Surrogate-model predictions

Calculations on Hf substituting for Al with Te occupying one N site as its nearest neighbour in wurtzite AlN in P63mc with ML-predicted HSE06 yield a fixed-charge binding energy for Hf_Al(0) + Te_N(+1) → Hf_Al–Te_N(+1) of 0.6 eV.
With ML-predicted HSE06, we obtain for the Cl_i-Cu_i complex in diamond-cubic Ge in Fd-3m (remark: shallow levels aren't counted) a ε(+1/0) referenced to the valence band edge of 0.55 eV.
With surrogate HSE06, we obtain for one In atom in place of a host Sn atom adjacent to Ge at a site normally held by Sn in rutile SnO2 in P42/mnm a binding energy at E_F = the conduction band's bottom of 0.07 eV.
Calculations on a H_i interstitial beside Re in place of one Si atom in β-Si3N4 in P63/m with surrogate HSE06 yield a binding energy at E_F = the valence band's top of -1.44 eV.
Calculations on a complex of a Be_Hf substitution and a H_i interstitial in HfO2 in Pca21 with ML-predicted HSE06 yield a binding energy for E_F pinned at the host's own trapped hole's level of 0.81 eV.
Calculations on phosphorus on the oxygen site next to scandium at a gallium site in β-Ga2O3 with ML-predicted HSE06 yield a reaction energy gain for P_O(-1) + Sc_Ga(0) → P_O–Sc_Ga(-1) of -0.38 eV.
With ML-predicted r2SCAN, we obtain for Mo migration by the interstitial mechanism in BAs in F-43m (zinc-blende, charge +2) a migration energy of 2.5 eV.
Calculations on P substituting for S next to Y in place of one Mo atom in bulk 2H-MoS2 with ML-predicted HSE06 (remark: shallow levels aren't counted) yield a transition level for -2/-3 relative to the VBM of 1.13 eV.
Calculations on He on interstitial sites in TiN in Fm-3m (rock-salt) with ML-r2SCAN yield an energy barrier for diffusion (excluding formation) of 0.5 eV.
Calculations on N at an O site beside a Mg_Zr substitution in HfZrO4 in Pc (an ordered alloy) with ML-estimated HSE06 yield an association energy for Mg_Zr(-2) + N_O(+2) → Mg_Zr–N_O(0) of 1.4 eV.
With estimated HSE06, we obtain for Mo on La's site next to Sc on La's site in hexagonal La2O3 (remark: shallow levels aren't counted) a E_C − ε(-1/-2) of 0.6 eV.
With ML-estimated HSE06, we obtain for Si replacing a Zn atom paired with a N atom at an interstitial site in wurtzite ZnO in P63mc a binding energy (positive if they attract) (Fermi level at the valence band's top) of -1.16 eV.
With surrogate HSE06, we obtain for Ga on the Si sublattice directly beside Re at a site normally held by Si in Si2N2O in Cmc21 (remark: shallow levels aren't counted) a transition level above valence band (+1/0) of 1.66 eV.
With ML-estimated r2SCAN, we obtain for Ba_Cd bound to a nearest-neighbour Cd vacancy in the -2 charge state in CdTe (zinc-blende) a kinetic barrier to long-range diffusion of 1.66 eV.
With estimated HSE06, we obtain for a single O vacancy adjacent to an interstitial C atom in α-quartz SiO2 a defect-pair binding energy for v_O(0) + C_i(-2) → v_O–C_i(-2) of 1.44 eV.
With surrogate HSE06, we obtain for the first-neighbour pair formed by O at a site normally held by As and one Li atom in an interstitial position in zinc-blende GaAs a stabilization energy of the pair in O_As(-1) + Li_i(+1) → O_As–Li_i(0) of 0.89 eV.
With ML-estimated HSE06, we obtain for P on the Si site next to a Zn atom occupying a Si site in beta-SiC a binding energy associated with P_Si(+1) + Zn_Si(-1) → P_Si–Zn_Si(0) of 0.64 eV.
Calculations on an Y atom occupying a Zn lattice site neighboring interstitial vanadium in zinc-blende ZnS with ML-HSE yield a binding energy (positive means attraction) for Fermi level at the conduction band minimum of 0.78 eV.
With ML-estimated DFT-HSE06, we obtain for the complex formed by a missing N atom and vanadium at an interstitial site in GaN a binding energy of the complex (neutral pair from neutral constituents, positive = bound) of 2.63 eV.
Calculations on an interstitial N atom and the Zn-on-Si substitution on neighbouring sites in diamond cubic Si with estimated HSE06 yield an association energy for Zn_Si(0) + N_i(+1) → Zn_Si–N_i(+1) of 1.51 eV.
Calculations on Sn in place of one Ge atom beside Cu replacing a Ge atom in rutile GeO2 with ML-estimated HSE06 yield an energy released by the reaction Cu_Ge(-1) + Sn_Ge(0) → Cu_Ge–Sn_Ge(-1) of 0.14 eV.
Calculations on an interstitial H atom as a nearest neighbour of Be at an interstitial site in hafnon, HfSiO4 with estimated HSE06 yield a binding energy, neutral complex from neutral partners of 2.17 eV.
With ML-estimated HSE06, we obtain for Br in interstitial configuration with charge +1 in AlAs (zinc-blende) an energy barrier for diffusion (excluding formation) of 1.42 eV.
With estimated HSE06, we obtain for the Y_In-V_O pair in bixbyite In2O3 a binding energy with pair and constituents neutral of -0.22 eV.
Calculations on W on the Zr site beside a P atom occupying an O site in monoclinic ZrO2 with ML-estimated HSE06 (remark: shallow levels aren't counted) yield a location of ε(+1/0) above the valence band edge of 3.41 eV.
Calculations on the Ca_Ti-Mn_Ti pair in rutile TiO2 with surrogate HSE06 (remark: shallow levels aren't counted) yield a thermodynamic +1/0 level above the valence band of 0.53 eV.
Calculations on one Au atom in place of a host C atom next to Si on the C sublattice in diamond with ML-estimated HSE06 yield a binding energy of the -2 complex of 0.2 eV.
With ML-estimated HSE06, we obtain for C on O's site next to Li on Al's site in α-Al2O3 (remark: shallow levels aren't counted) a 0/-2 thermodynamic level (from VBM) of 4.1 eV.
Calculations on Cr on Si's site next to Sb on Si's site in zinc-blende SiGe (an ordered alloy) with estimated HSE06 yield a charge-conserving binding energy for Cr_Si(-1) + Sb_Si(+1) → Cr_Si–Sb_Si(0) of 0.32 eV.
With estimated HSE06, we obtain for Sb substituting for B beside substitutional Nb on the B sublattice in h-BN in P63/mmc a binding energy of the complex formed via Nb_B(+1) + Sb_B(0) → Nb_B–Sb_B(+1) of 1.03 eV.
Calculations on diffusing N interstitials carrying total charge -1 in GaP in F-43m (zinc-blende) with estimated r2SCAN yield a hopping barrier for long-range diffusion of 1.31 eV.
Calculations on the P-on-Mg substitution next to Te substituting for O in MgO in Fm-3m with surrogate HSE06 (remark: shallow levels aren't counted) yield a transition level for +3/+1 relative to the VBM of 2.98 eV.